Values estimated by a neural network for known or invented materials (not simulated directly):

ML-r2SCAN+U run on AuNiRb2O4 (space group C222_1) finished: average electron effective mass = 11.3 m₀